Estimates for ideal, clean interfaces

tetragonal ZrH₂(101)/cubic Tl₂PtCl₆(111); ML-r2SCAN+rVV10 (remark: this method failed a lab check: work of separation); ideal work of separation 1.4 J/m²
Cccm SrGa2Te4(110) on P63/mmc BN(0001); ML-r2SCAN+rVV10; ideal work of separation 0.2 J/m²